Approximate values from a learned model for known or invented materials (not calculations)

When Rh2Pt5Ni5Ti12 (R3m) is calculated with ML-r²SCAN, quasi-harmonic to first order, the mean linear thermal expansion at 300 K by r2SCAN is 9.4 10⁻⁶/K.